At the ML-r2SCAN+rVV10 level, ML h-BN contacted by Ru(10-10) shows a unrelaxed work of separation of 0.74 J/m².

At the ML-r2SCAN+rVV10 level, ML ZrS2 contacted by Ir(100) shows a unrelaxed work of separation of 2.34 J/m².

At the ML-r2SCAN+rVV10 level, ML PtS2 contacted by 1T-TaS2 shows a unrelaxed work of separation of 0.28 J/m².

According to ML-r2SCAN+rVV10, monolayer PtS2 on Cd(10-10) has a unrelaxed work of separation of 0.51 J/m².

At the ML-r2SCAN+rVV10 level, ML h-BN contacted by Ti2CCl2 shows a unrelaxed work of separation of 0.26 J/m².

At the ML-r2SCAN+rVV10 level, ML MoTe2 contacted by Ta2Se shows a unrelaxed work of separation of 0.34 J/m².

At the ML-r2SCAN+rVV10 level, monolayer BiOI on PdTe2 shows a unrelaxed work of separation of 0.23 J/m².

According to ML-r2SCAN+rVV10, ML HfS2 contacted by Cu(111) has a unrelaxed work of separation of 0.96 J/m².

At the ML-r2SCAN+rVV10 level, ML MoSe2 contacted by HfN(100) shows a unrelaxed work of separation of 1.35 J/m².

According to ML-r2SCAN+rVV10, monolayer BiOBr on VSe2 has a unrelaxed work of separation of 0.24 J/m².

At the ML-r2SCAN+rVV10 level, ML BiOCl contacted by MoSi2(110) shows a unrelaxed work of separation of 0.50 J/m².

At the ML-r2SCAN+rVV10 level, ML HfSe2 contacted by Ta(111) shows a unrelaxed work of separation of 1.89 J/m².